Learned estimates of DFT results (not calculations):

## fcc Cu(111) contact on cubic GaSb(100)
ML-r²SCAN+rVV10 with HSE06 band edges results
remark: this method failed a lab check
electron barrier: 0.60 eV